This document contains no calculations or measurements, only machine-learned estimates of what each named method would give. Some random noise has been added.

The surrogate r2SCAN number for the segregation energy per atom (most stable interface position minus a position inside the semiconductor) of the W_i defect at the interface that Si(111) forms with ZrW2 (relaxed from COD 1540828) (remark: an idealized interface) is about -2.3 eV.
For a system consisting of H substituting for Si as a nearest neighbour of one S atom in an interstitial position in SiGe (F-43m), the surrogate HSE06 complex binding energy (sum of the two neutral formation energies minus that of the neutral pair) is 2.8 eV.
Using surrogate r2SCAN+rVV10, we find that the relaxed work of separation for the V(110)/LiTaO3(10-10) (lithium niobate structure) interface with 8.5e14 atoms/cm² of H (remark: this method failed a lab check: a work of adhesion's change between two substrates) is 1.5 J/m².
Applied to a single Ti interstitial at the interface that Si(001) forms with amorphous AlO1.29N0.14 (remark: an idealized interface; a learned potential made the glass), surrogate r2SCAN gives the segregation energy (best interface site versus semiconductor bulk, negative values favour pile-up) as 0.06 eV.
Property: best-site segregation energy; system: one Hf atom in an interstitial position at the boundary between Si(001) and a film of NbAl3 (remark: an idealized interface); surrogate r2SCAN value: -2.3 eV.
The entry for an extra N atom between lattice sites in the interfacial region of LuSi/SiGe(001) (remark: an idealized interface) records the surrogate r2SCAN segregation energy (final minus initial energy as the dopant leaves the semiconductor interior for the best interface site) as -2.0 eV.
Within surrogate r2SCAN, the segregation energy (final minus initial energy as the dopant leaves the semiconductor interior for the best interface site) for the Nb3Ge (A15)/Si(111) interface with an extra Pt atom between lattice sites (remark: an idealized interface) comes to -2.3 eV.
When B at an interstitial site at the boundary between Ge(001) and a film of ScPt3 (remark: an idealized interface) is treated with surrogate r2SCAN, the solute segregation energy (energy with the dopant at its preferred interface site less that with it in the semiconductor) is -3.7 eV.
Entry for the Li interstitial at the Si(001) face beneath a layer of CuS2 (remark: an idealized interface): surrogate r2SCAN minimum segregation energy (interface minus semiconductor interior, at the most favourable site) = about -1.35 eV.
In the surrogate HSE06 description of the Be3CV cluster in silicon (remark: all defects neutral), the total cluster binding energy is 4.8 eV.
Based on surrogate r2SCAN, the interface segregation energy (referenced to the dopant inside the semiconductor, negative if the best interface site attracts it) for Mo3Si (A15) on SiGe(110) with the Mn interstitial at the interface (remark: an idealized interface) is estimated at -2.4 eV.
Modelling SiGe with the Al_i defect sitting right next to the Cr-on-Ge substitution with surrogate HSE06, one finds that the neutral binding energy (referenced to the two isolated neutral defects, positive if pairing is favoured) is 2.2 eV.
Entry for a pair of adjacent defects in germanium comprising substitutional Te on the Ge site and an interstitial Au atom: surrogate HSE06 neutral binding energy (referenced to the two isolated neutral defects, positive if pairing is favoured) = about 0.6 eV.
What does surrogate r2SCAN+rVV10 give for the impurity-modified work of separation of Nb(110) deposited over 3.3 H atoms per square nanometre on LiYF4(101) (scheelite structure) (remark: this method failed a lab check: a work of adhesion's change between two substrates)? 0.8 J/m2.
Result for the interface between Au(111) and Mo-ended MoB2(0001) (rhombohedral MoB2 structure) containing H at 9.1 atoms per nm² (remark: this method has passed no lab check, and failed one on pairs that react), surrogate r2SCAN+rVV10 level, impurity-modified work of separation: 2.3 J/m².
With the surrogate HSE06 functional, the binding energy (energy released when two neutral defects form a neutral pair) for a defect pair in MgO (Fm-3m) with a single Mn interstitial next to a single Al atom replacing Mg works out to 2.0 eV.
